Machine-learning estimates

With ML-r2SCAN+rVV10, we obtain for CoAl(110) on Si2N2O(010) (sinoite structure) (remark: this method failed a lab check) an interfacial work of separation of 2.19 J/m^2.
With ML-r2SCAN+rVV10, we obtain for In(101)/Nb2C(0001) (anti-CdI2 type) (remark: this method failed a lab check) an interfacial work of separation of 3.12 J/m^2.
Calculations on La(111)/TaN(10−10) (tungsten carbide structure) with ML-r2SCAN+rVV10 (remark: this method failed a lab check) yield an interfacial work of separation of 2.69 J/m^2.
With ML-r2SCAN+rVV10, we obtain for TiN(001)/LaInO3(100) (orthorhombic perovskite type) (remark: this method failed a lab check) an interfacial work of separation of 1.86 J/m^2.
With ML-r2SCAN+rVV10, we obtain for Cu(001) on Y-ended YB2(11−21) (aluminium diboride structure) (remark: this method failed a lab check) an interfacial work of separation of 2.56 J/m^2.
With ML-r2SCAN+rVV10, we obtain for TiAl(101)/Nb-terminated NbB2(0001) (aluminium diboride type) (remark: this method failed a lab check) an interfacial work of separation of 4.55 J/m^2.
With ML-r2SCAN+rVV10, we obtain for Cr(110)/Ti-terminated Ti2SnC(0001) (211 MAX type) (remark: this method failed a lab check) an interfacial work of separation of 4.43 J/m^2.
With ML-r2SCAN+rVV10, we obtain for Rh(001)/Ti-terminated Ti2GaC(0001) (211 MAX type) (remark: this method failed a lab check) an interfacial work of separation of 6.38 J/m^2.
Calculations on Sn(100)/Ti2N(111) (anti-rutile type) with ML-r2SCAN+rVV10 (remark: this method failed a lab check) yield an interfacial work of separation of 1.90 J/m^2.
With ML-r2SCAN+rVV10, we obtain for Pd(001)/NbC(001) (rock salt type) (remark: this method failed a lab check) an interfacial work of separation of 3.24 J/m^2.
With ML-r2SCAN+rVV10, we obtain for Cu(001)/YF3(111) (β-YF3 type) (remark: this method failed a lab check) an interfacial work of separation of 0.60 J/m^2.
With ML-r2SCAN+rVV10, we obtain for Au(001) on GaN(11−20) (wurtzite structure) (remark: this method failed a lab check) an interfacial work of separation of 1.45 J/m^2.
With ML-r2SCAN+rVV10, we obtain for Pb(001)/PtSi(111) (MnP type) (remark: this method failed a lab check) an interfacial work of separation of 1.40 J/m^2.
Calculations on Ba(110)/RuB2(110) (ruthenium diboride type) with ML-r2SCAN+rVV10 (remark: this method failed a lab check) yield an interfacial work of separation of 2.40 J/m^2.
Calculations on Al3Sc(111)/LaGaO3(010) (orthorhombic perovskite type) with ML-r2SCAN+rVV10 (remark: this method failed a lab check) yield an interfacial work of separation of 2.50 J/m^2.
Calculations on Pb(001)/Li3PO4(010) (lithiophosphate type) with ML-r2SCAN+rVV10 (remark: this method failed a lab check) yield an interfacial work of separation of 0.30 J/m^2.
With ML-r2SCAN+rVV10, we obtain for Sc(0001)/Mo5Si3(101) (W5Si3 type) (remark: this method failed a lab check) an interfacial work of separation of 3.99 J/m^2.
With ML-r2SCAN+rVV10, we obtain for Pt(111)/Nb2C(01−12) (anti-CdI2 type) (remark: this method failed a lab check) an interfacial work of separation of 4.60 J/m^2.
With ML-r2SCAN+rVV10, we obtain for Ti(0001)/Ti-terminated Ti3SiC2(0001) (312 MAX type) (remark: this method failed a lab check) an interfacial work of separation of 4.51 J/m^2.
Calculations on Bi(0001)/TiSi-terminated Ti5Si3(0001) (Mn5Si3 type) with ML-r2SCAN+rVV10 (remark: this method failed a lab check) yield an interfacial work of separation of 1.28 J/m^2.
Calculations on Al3Sc(111)/K-terminated KMgF3(001) (cubic perovskite type) with ML-r2SCAN+rVV10 (remark: this method failed a lab check) yield an interfacial work of separation of 0.34 J/m^2.
Calculations on Rh(111)/V-terminated V3Si(001) (A15 type) with ML-r2SCAN+rVV10 (remark: this method failed a lab check) yield an interfacial work of separation of 5.31 J/m^2.
Calculations on CuZn(110)/V2C(111) (ζ-Fe2N type) with ML-r2SCAN+rVV10 (remark: this method failed a lab check) yield an interfacial work of separation of 2.99 J/m^2.
Calculations on Pb(111) on SiO2(001) (α-cristobalite structure) with ML-r2SCAN+rVV10 (remark: this method failed a lab check) yield an interfacial work of separation of 1.05 J/m^2.